Every entry in this file is a machine-learned estimate of what the listed functional would return, not a calculated or measured result. Some random noise has been added.

When one Zr atom in place of a host Si atom and the Ag-on-Si substitution side by side in Si is treated with surrogate HSE06, the pair stabilization energy (energy saved by combining two neutral defects into a neutral complex) is 1.3 eV.
At the surrogate HSE06 level, the overall binding energy for a complex of one vacancy and three B on adjoining lattice sites in Ge (Fd-3m) (remark: all defects neutral) is 0.1 eV.
Using surrogate HSE06, we find that the neutral binding energy (referenced to the two isolated neutral defects, positive if pairing is favoured) for Ge containing the Mn_Ge substitutional defect and substitutional C on the Ge site as nearest neighbours is 0.85 eV.
Surrogate HSE06 predicts the capture energy (drop in energy on adding one neutral interstitial to the neutral cluster) for one H atom in an interstitial position bound to a vacant site bordered by three C in substitutional positions in Ge to be 3.5 eV.
Within surrogate HSE06, the defect-defect binding energy for interstitial Mn in the first coordination shell of Ca on the Si sublattice in SiGe, ordered as zinc blende (the real alloy is random) (remark: all defects neutral) comes to 2.4 eV.
